compound & symmetry & case & theory & remark & (0/−) acceptor level above the valence band [eV] \\
\hline
YTaO$_4$ & C2/c & Va$_{\mathrm{Ta}}$ defect & ML-HSE06 hybrid DFT & further charges may be stable & 2.07 \\
Bi14O16(SeO4)5 & C2 & N on O's site & ML-r2SCAN with HSE06 band edges & further charges may be stable & 1.21 \\
BaMgTe$_2$ & Pnma & Ge$_{\mathrm{Mg}}$ defect & ML-r2SCAN+rVV10 with HSE06 band edges & further charges may be stable & 1.57 \\
In$_2$AsP & R3m & Ti$_{\mathrm{In}}$ defect & ML-DD-RSH-CAM & further charges may be stable & 1.03 \\
pirquitasite (Ag$_2$ZnSnS$_4$) & I$\bar{4}$ & Co$_{\mathrm{Sn}}$ defect & ML-HSE06 hybrid DFT & further charges may be stable & 0.33 \\
InSb$_2$S$_4$Cl & C2/m & O$_{\mathrm{Cl}}$ defect & ML-r2SCAN+rVV10 with HSE06 band edges & further charges may be stable & 0.07 \\
antifluorite Be$_2$C & - & Cu$_{\mathrm{Be}}$ defect & ML-r2SCAN with HSE06 band edges & further charges may be stable & 0.11 \\
LaSb$_5$O$_{12}$ & R$\bar{3}$m & Cl$_{\mathrm{O}}$ defect & ML-HSE06 hybrid DFT & further charges may be stable & 3.69 \\